Estimates, from a fitted model

Columns: ML-estimated thermal conductivity κ [W/(m K)]; ML-estimated characteristic Debye temperature [kelvins]; ML-estimated volume per atom [Å³]
AgBiSBr2 is 0.378 150 26.6
Be3Ge3IrS11 is 3.16 340 19.67
ZrMnCoSi3P5 is 4.02 530 15.81
GaFeCuO4 is 5.5 510 10.45
Re0.74Mo0.26C is 34.3 600 10.20
SnZn2 is 51 250 20.9
CsBr0.69F0.31 is 0.59 150 36.9
Zr1.12Si0.09Co0.98Ge0.81 is 6.8 400 15.72
Bi2Mg2Ce is 3.38 200 30.7
Nb2Sm6BaSi6O27 is 1.60 470 13.33
MnSbS is 2.73 270 20.7
ZrSe5 is 2.14 170 25.7
LaCu0.08Ag0.32Te2 is 0.76 200 30.9
NbCu3Se1.53S2.47 is 2.84 270 21.0
AgI0.85Br0.15 is 0.181 110 31.7
NbBiS3 is 1.11 210 22.0
LiY0.71Lu0.29F4 is 4.34 400 11.83
Hg0.49Cd0.51Te is 1.26 140 33.8
BiSrBaS3F is 0.78 230 25.3
Ni2Cd4EuCa2As6 is 1.38 230 21.7
CrSm2S4 is 1.33 290 21.4
MnSi3 is 8.3 730 12.89
Rb2MgCrOF5 is 1.91 400 14.33
BiCdK is 1.34 140 34.8
SnMgP2 is 7.8 350 24.7
LiMgSb0.05Bi0.95 is 4.29 250 25.6
Ca3SbAs is 1.74 290 29.4
Dy3Ge3BiO12 is 1.83 390 13.54
AsTe3Tl3 is 0.374 98 32.5
NbLiTe3 is 1.06 180 26.3
NCl3 (trichloramine) is 1.58 160 25.0
AgLaTe2 is 0.90 190 30.2